melt-quenched amorphous Si51Te49 (at.%) by ML-r²SCAN with HSE06's shift (remark: a learned potential made the glass; this method failed a lab check) => predicted Eg (Tauc) 1.10 eV
calcium sulfide (CaS) (P63/mmc), (10-10)-oriented surface by ML-r²SCAN+rVV10 => ionisation energy 5.07 eV